A fitted model's guesses for real and hypothetical materials (not first-principles results):

compound	symmetry	theory	E<sub>form</sub> [eV/atom]
CuP<sub>2</sub>Zr	P4/nmm	ML-r2SCAN meta-GGA	-0.83